Estimates for ideal, clean interfaces

When the Ni2B (110) [I4/mcm]/HoTe (100) [Fm-3m] interface is calculated with ML-r2SCAN+rVV10, the work of separation per unit area is 2.51 J m⁻².

When P213 CoSi(100) on Pnma Ni2Si(001) is calculated with ML-r2SCAN+rVV10, the work of separation per unit area is 3.57 J m⁻².

We ran ML-r2SCAN+rVV10 on the Pd2B (101) [Pnnm]/TaN (10-10) [P-62m] interface and found that its work of separation per unit area is 3.95 J m⁻².

We ran ML-r2SCAN+rVV10 on the ZrO2 (100) [P42/nmc]/ScPtSb (110) [F-43m] interface and found that its work of separation per unit area is 1.65 J m⁻².

We ran ML-r2SCAN+rVV10 on the LaScO3 (010)–Mg (0001) interface (remark: this method failed a lab check: a work of adhesion's change between two substrates) and found that its interface separation energy is 1.45 J m⁻².

We ran ML-r2SCAN+rVV10 on the Si-terminated V3Si (111)–Al (111) interface (remark: this method has passed no lab check, and failed one on pairs that react) and found that its interface separation energy is 2.83 J m⁻².

We ran ML-r2SCAN+rVV10 on the YGe (010) [Cmcm]/Tm (10-11) [P63/mmc] interface and found that its work of separation per unit area is 2.43 J m⁻².

We ran ML-r2SCAN+rVV10 on the MnIr (101) [P4/mmm]/LiTl (110) [Pm-3m] interface and found that its work of separation per unit area is 2.36 J m⁻².

When the MoO2 (101) [P42/mnm]/SrCO3 (100) [Pnma] interface is calculated with ML-r2SCAN+rVV10 (remark: this method failed a lab check: work of separation), the work of separation per unit area is 1.31 J m⁻².

When the CoGe2 (111) [Cmce]/Ca (110) [Fm-3m] interface is calculated with ML-r2SCAN+rVV10, the work of separation per unit area is 2.38 J m⁻².

We ran ML-r2SCAN+rVV10 on the Pt2Si (112) [I4/mmm]/NbB2 (0001) [P6/mmm] interface and found that its work of separation per unit area is 4.66 J m⁻².

We ran ML-r2SCAN+rVV10 on the AlP (110) [F-43m]/ZnSiO3 (110) [C2/c] interface and found that its work of separation per unit area is 0.86 J m⁻².